Compound	Space group	Theory	Remark	Result
triclinic ordered NaZn$_{1.5}$Cd$_{0.5}$S$_{3}$	P$\bar{1}$	ML-r2SCANh	without LO-TO splitting	highest zone-center phonon 391 cm-1
a-Nb$_{45}$B$_{6}$P$_{49}$	-	ML-r2SCAN	a learned potential made the glass	formation energy -0.59 eV/atom